Estimates, from a fitted model

# ML-estimated band gap [eV]; ML-estimated energy of formation [eV/atom]; ML-estimated shear modulus [gigapascals]; ML-estimated Debye temperature θ_D [kelvin]; ML-estimated thermal conductivity λ [W/(m K)]
NaS3Ta, 1.33, -1.17, 20.6, 240, 1.13
K2Rb3Ba3Sb5S13, 2.34, -1.17, 11.6, 176, 0.70
Nd2Ti2S2O5, 1.92, -3.18, 62, 409, 2.90
KNi4B3O9, 3.44, -1.97, 53, 536, 4.79
potassium sodium chloride K0.01Na0.99Cl, 8.43, -2.14, 14.4, 313, 5.6
potassium magnesium chloride, 7.95, -2.29, 15.5, 293, 1.75
ReH2Se2O8, 3.50, -1.11, 12.7, 233, 1.52
Ta3AgHg2O10, 3.05, -2.15, 46.1, 283, 1.43
tin calcium selenide Sn0.8Ca0.2Se, 0.76, -0.75, 23.8, 216, 0.86
Mg2SbN3, 2.76, -0.56, 64, 535, 17.0
Cl3In, 5.10, -1.40, 7.8, 166, 1.69
Ca2BrN, 3.05, -1.65, 40.9, 370, 3.72
Sr0.481Fe2.3129Co0.2011S4, 0.42, -0.79, 27.8, 321, 2.56
Rb0.1K0.9InTe2O6, 4.00, -1.52, 22.7, 262, 1.39
Cs2CeNb3P2S12, 1.62, -1.20, 15.3, 214, 0.78
La3BO6, 5.12, -3.57, 46.7, 376, 2.81
Ge0.29Te0.2Pb0.8Se0.71, 0.47, -0.38, 16.3, 164, 0.464
Eu0.926Sr0.074O, 1.19, -3.14, 55, 342, 2.13
strontium boride SrB4, 1.28, -0.43, 120, 789, 20.8
Sr3Sn(BiSe4)2, 0.82, -1.14, 20.6, 197, 0.457
silver iridium palladium selenide AgIrPdSe4, 0.44, -0.30, 20.0, 171, 1.49
Rb2Zn(GeSe3)2, 2.16, -0.82, 11.3, 170, 0.72
Ba4Sb3S8F, 2.05, -1.58, 18.3, 215, 0.76
palladium cadmium selenide Pd0.95Cd0.05Se, 0.41, -0.35, 25.2, 218, 2.10
K2O3, 1.86, -1.09, 11.8, 283, 1.70
RbRuSe2O7, 2.43, -1.19, 17.4, 244, 1.61
strontium lutetium potassium sulfide SrLuKS3 (space group Cmcm, no. 63), 3.83, -2.21, 28.2, 270, 2.51
praseodymium cesium bromide PrCs3Br6 (space group Fm-3m, no. 225), 5.15, -2.16, 5.7, 113, 0.501
Al0.99In0.01N, 5.91, -1.62, 130, 936, 74
AlC14Co, 2.65, 0.20, 81, 758, 32.0
rubidium neodymium zinc selenide RbNdZnSe3, 2.48, -1.60, 16.2, 187, 1.03
CdTl2GeS4, 2.27, -0.52, 12.4, 166, 0.60